Throughout this document, values are a machine-learned model's estimates of what the named functional would produce, not calculations or measurements. Some random noise has been added.

Result for Sn on a host lattice site located at the Si(111)/PtSn boundary (remark: an idealized interface), estimated r2SCAN level, best-site segregation energy (interface minus semiconductor interior): -0.4 eV.
Result for the (W_Si–Fe_Si) defect complex in zinc-blende SiGe (F-43m, chemically ordered alloy), estimated HSE06 level, binding energy (positive if they attract) (between neutral defects): 0.68 eV.
Using estimated HSE06, we find that the complex binding energy (neutral defects, > 0 is attractive) for Fe on Ge's site next to interstitial Ag in zinc-blende SiGe (F-43m, an ordered alloy) is 1.53 eV.
Result for Sb on Ge's site next to interstitial Ni in zinc-blende SiGe (F-43m, an ordered alloy), estimated HSE06 level, complex binding energy (neutral defects, positive if bound): about 0.0 eV.
With the estimated HSE06 functional, the pair binding energy (neutral defects, positive means attraction) for the Bi_{Si}–Fe_{Ge} pair in zinc-blende Si₀.₅Ge₀.₅ (ordered arrangement of the alloy atoms) works out to about 1.7 eV.
The estimated r2SCAN data give the bulk-to-interface segregation energy for N at an interstitial site at the interface that Si(110) forms with Lu (hcp) (remark: an idealized interface) as -3.5 eV.
Estimated HSE06 predicts the binding energy (positive if they attract) (between neutral defects) for F(i)–Cl(O) in rutile titanium(IV) oxide to be 2.0 eV.
With estimated r2SCAN, the interface segregation energy (lowest-energy interface site minus semiconductor bulk site) for interstitial Zr at the plane of contact between Nb3Ga and Si(111) (remark: an idealized interface) is about -3.53 eV.
The interfacial segregation energy obtained with estimated r2SCAN for one vanadium atom in an interstitial position at the interface between a-Sc0.9Hf0.1O1.55 and Si(100) (remark: an idealized interface; a learned potential made the glass) is about -0.75 eV.
